These calculated values have been blurred a little, so none is exact

A nearest-neighbor Si_Sc–N_O pair in cubic scandium oxide (space group Ia-3) was studied in approximate HSE06 (remark: N_O–Si_Sc(+6) may not be converged; the host may rearrange around N_O–Si_Sc(+6)), where its transition level above valence band (+6/+5) equals 1.55 eV.

Within approximate HSE06, a nearest-neighbor Y_Hf–Sr_Hf pair in hafnium oxide (space group Pca21) (remark: the host may rearrange around Sr_Hf–Y_Hf(+2); the host may rearrange around Sr_Hf–Y_Hf(+1)) is found to have a transition level above valence band (+2/+1) of 0.25 eV.

Within approximate HSE06, Au_Si in silicon is found to have a transition level above valence band (0/-1) of 0.98 eV.

A nearest-neighbor N_O–Al_Ti pair in anatase titanium dioxide (space group I41/amd) was studied in approximate HSE06, where its transition level above valence band (+1/-2) equals 2.35 eV.

Within approximate HSE06, a nearest-neighbor O_i–Zr_Si pair in α-quartz silica is found to have a transition level above valence band (+2/+1) of 1.34 eV.

Sb migration by the interstitial mechanism in SnO2 (space group P42/mnm) (rutile, charge +3) was studied in approximate r2SCAN, where its migration barrier (along [1 -1 0]) equals 1.8 eV.

A nearest-neighbor Fe_Ga–C_N pair in gallium nitride was studied in approximate HSE06, where its binding energy (positive if they attract) (between neutral defects) equals 1.22 eV.

Within approximate HSE06, B_Si in 3C-silicon carbide (space group F-43m) is found to have a transition level above valence band (0/-1) of 0.18 eV.

A nearest-neighbor Hf_Si–Ge_Si pair in β-silicon nitride was studied in approximate HSE06, where its binding energy (positive if they attract) (between neutral defects) equals -0.31 eV.

Within approximate r2SCAN, diffusion of the Y_B-V_B complex in zinc-blende boron arsenide (triply negative) (remark: In r2SCAN the search met a form with two or more host atoms on other elements' sites, 1.8 eV under the path's top) is found to have a migration barrier (in all three dimensions) of 3.55 eV.

A vacancy of O next to a vacancy of Sn in alpha-SnO (space group P4/nmm) was studied in approximate HSE06, where its binding energy (positive if they attract) (between neutral defects) equals 1.66 eV.

A nearest-neighbor Zr_Y–Al_Y pair in cubic yttrium oxide was studied in approximate HSE06, where its transition level above valence band (+2/+1) equals 1.49 eV.